These calculated values have been blurred a little, so none is exact

Q: What does approximate hybrid DFT (HSE06) give for C on O's site next to Ta on Hf's site in HfO2 (Pca21) (remark: some electrons of C_O–Ta_Hf(-7) may be the host's own; C_O–Ta_Hf(-7) may not be converged; some electrons of Ta_Hf(-5) may be the host's own; Ta_Hf(-5) may not be converged)?
A: The pairing energy (positive = bound) for (C_O–Ta_Hf)⁷⁻ formed from C_O²⁻ + Ta_Hf⁵⁻ is -0.54 eV.

Task: estimate the approximate hybrid DFT (HSE06) result for interstitial H next to an Al-site vacancy in θ-Al2O3.
Answer: donor level (0/+) above Ev 0.11 eV

Task: estimate the approximate hybrid DFT (HSE06) result for substitutional Ti on the Hf site next to substitutional La on the Zr site in monoclinic HfZrO4 (Pc) (an ordered alloy).
Answer: double acceptor level (2−/−) above Ev 3.52 eV

Task: estimate the approximate hybrid DFT (HSE06) result for substitutional P on the Si site next to substitutional P on the Si site in 4H-SiC.
Answer: pairing energy (positive = bound) for neutral pair from neutral constituents -0.1 eV